ML estimates for materials that may not exist (not calculations).

[ML-r2SCAN+rVV10] Tl2Fe3Se6 (space group C2/m): spin polarization at the Fermi level = 12 %
[ML-DFT (r2SCAN)] Au2Ni2RuVZn2 (space group C2/m, No. 12): spin polarization at the Fermi level = 15 %